Surrogate-model predictions

According to ML-estimated HSE06, the Cr(i)–Li(Al) complex in α-Al2O3 [No. 167] has a binding energy (positive if they attract) (Li_Al(0) + Cr_i(+3) → Li_Al–Cr_i(+3)) of 1.79 eV.
At the ML-HSE06 level, the Sn(Hf)–As(O) complex in monoclinic HfO2 [No. 14] shows a binding energy (positive if they attract) (As_O(+1) + Sn_Hf(0) → As_O–Sn_Hf(+1)) of 0.58 eV.
According to ML-estimated HSE06, the Y(C)–Cl(C) complex in 3C-SiC has a binding energy (positive if they attract) (Cl_C(+3) + Y_C(0) → Cl_C–Y_C(+3)) of 0.61 eV.